Neither calculated nor measured, every value below is a machine-learned model's estimate of what the named method would find. Some random noise has been added.

We report the estimated r²SCAN relaxed work of separation (impurity left on the energetically preferred surface) for BaWO4 (001) covered first with 1.0e15 H atoms per square centimetre and then with Tl (0001) (remark: not checked against measurements) as 0.0 J m⁻².
In the case of Pd (001) on Pd-ended PdCoO2 (0001) with H at 8.5 atoms per nm² where the two meet (remark: this method has passed no lab check, and failed one on pairs that react), the relaxed work of separation from estimated r2SCAN+rVV10 is about 3.4 J m⁻².
Evaluating the relaxed work of separation (impurity left on the energetically preferred surface) for the Au (001)/MgGa2O4 (001) junction incorporating 11.6 atoms of F per square nanometre (remark: not checked against measurements) with estimated r²SCAN gives 1.1 J m⁻².
The estimated r2SCAN+rVV10 number for the separation energy per unit area (after relaxation, impurity kept on the side that minimizes the energy) of the Ir (111)/Al-ended Ti3AlC2 (0001) junction incorporating 10.5 atoms of N per square nanometre (remark: this method has passed no lab check, and failed one on pairs that react) is 4.2 J m⁻².
For the work of adhesion (energy per area to part the interface into relaxed surfaces, leaving the impurity where the energy is lower) for Al (111) on HfSi2 (111) with N at an areal density of 11.4 nm^-2 where the two meet (remark: this method has passed no lab check, and failed one on pairs that react), the estimated r2SCAN+rVV10 value is 1.71 J m⁻².
The relaxed work of separation that estimated r²SCAN assigns to the Cu (001)-on-RuB2 (110) interface carrying 1.0e15 Cl atoms per square centimetre (remark: not checked against measurements) is 0.73 J m⁻².
For TiN (001) deposited over an amount of B equivalent to 1/3 ML on ThO2 (110) (remark: this method failed a lab check: a work of adhesion's change between two substrates), we find the estimated r2SCAN+rVV10 relaxed work of separation to be 1.1 J m⁻².
If estimated r2SCAN+rVV10 is used for the Sc (0001)/TiSi-ended Ti5Si3 (0001) interface after the addition of Al at a dose of 1.4e15 cm^-2 (remark: this method has passed no lab check, and failed one on pairs that react), the resulting relaxed separation work is 2.7 J m⁻².
